Estimated by a model fitted to DFT

At the ML-HSE06 level, Si on Cu's site next to interstitial Na in Cu2O in Pn-3m shows a pair binding energy for Si_Cu^{•} + Na_i^{•} ⇌ (Si_Cu–Na_i)^{••} (positive = bound) of -0.54 eV.
According to ML-estimated HSE06, the (Lu_Y–Mn_i) defect complex in cubic Y2O3 has a pair binding energy for neutral pair from neutral constituents (positive = bound) of 0.13 eV.
At the ML-estimated HSE06 level, a vacancy of La next to interstitial C in rhombohedral LaAlO3 in R-3c shows a pair binding energy for V_La′′′ + C_i^{•} ⇌ (V_La–C_i)′′ (positive = bound) of 2.44 eV.
According to surrogate HSE06, the (O_Hf–V_Zr) defect complex in ordered Hf0.5Zr0.5O2 in Pc, #7 (alloy in an ordered configuration) has a pair binding energy for O_Hf^{×} + V_Zr′ ⇌ (O_Hf–V_Zr)′ (positive = bound) of 1.19 eV.